Predictions of a model fitted to DFT for known or invented materials

Crystal; Theory; Remark; ΔVt [V]
amorphous SiO2/HfO2 with an oxide layer of 75% Na and 25% Ac; ML-r2SCAN; "a learned potential made the glass; this method failed a lab check; the HfO2 is largely crystalline"; -1.414